Estimates, from a fitted model

For each compound: ML-estimated bulk modulus [GPa]; ML-estimated melting temperature T_m [K]; ML-estimated formation enthalpy [eV/atom]; ML-estimated Debye temperature [kelvins]; ML-estimated Young's modulus [gigapascals]
Mn2C is 177 1650 -0.11 530 256
Mn3Si4 is 164 1508 -0.29 700 290
AlTi2 is 110 1787 -0.31 492 153
Sb5Ir3Se15 is 39.4 1073 -0.31 191 54
CeRhP (space group Pnma) is 108 1750 -1.4 278 132
SnMoO4 (space group Pnna) is 191 1626 -1.9 525 225
Mn3PSe2S3O11 is 49.1 984 -1.6 341 57
Sr4Hf3O10 is 151 2739 -3.6 477 213
K0.36Na1.64MgC2O6 is 64 1042 -2.1 506 85
YP2Pt2 is 163 1735 -1.1 268 149
KNbS2O9 is 23.4 924 -2.0 322 47.4
Cd5Te4S is 45.5 1321 -0.55 163 40.5
Co2MnSn0.52Sb0.48 is 165 1494 -0.18 370 200
KNdO2 is 76 2120 -2.9 370 115
AgInCr4O8 is 186 2066 -2.1 457 163
MgDy2O4 is 141 2332 -3.6 442 187
ErSb12Ru4 is 102 1400 -0.33 263 129
Al1.991Cr0.002Mg0.997O4Zn0.01 is 197 2255 -3.4 870 285
CaO6 is 24.5 586 -0.8 310 34.0
Zr2N is 164 2592 -1.4 417 220
LiAlS2 is 50 1498 -1.5 420 60
Eu2O2CN2 is 104 1695 -2.1 312 101
Sr2DySbO6 is 145 2453 -3.0 456 186
MnSe3O8 (space group Ia-3) is 38.3 732 -1.1 289 53
TiB12 is 229 2200 -0.23 1082 460
Co(HSe)2 is 23.5 746 -0.21 209 31.7
HoO6Sr2V is 119 2173 -3.3 428 155
Sc2BeCu2Bi2O9 is 92 1506 -2.2 374 123
ZnFe(SiO3)2 is 130 1499 -2.6 549 149
Pd2Ti3Y is 117 1597 -0.54 302 115
Fe0.98Cu0.02O is 155 1642 -1.4 450 138
Ge4C is 103 1118 0.16 439 166